Surrogate-model predictions

1. monoclinic hafnia, iodine-fluorine pair (I_{O}–Fᵢ): ML-estimated HSE06 (remark: shallow levels aren't counted) transition level above valence band (+6/+4) 0.45 eV
2. α-aluminum oxide (R3̄c), tin-tin pair (Sn_{Al}–Sn_{Al}): surrogate HSE06 (remark: shallow levels aren't counted) transition level above valence band (+2/0) 5.11 eV
3. monoclinic ZrO2 (P21/c), Cd on Zr's site next to Cl on O's site: ML-predicted HSE06 (remark: shallow levels aren't counted) transition level above valence band (+3/+1) 0.59 eV